ML estimates (not first-principles results)

Crystal, Space group, Functional, Heat of formation [eV per atom]
Tl3LaO6, Ia-3, ML-r2SCAN+rVV10, -1.52
Ni2CoSi, P21/m, ML-r2SCAN meta-GGA, -0.33
HfMnPuO2, I4mm, ML-r2SCAN meta-GGA, -2.31
Ni22BiMo7As21, P-1, ML-r2SCAN+rVV10, -0.29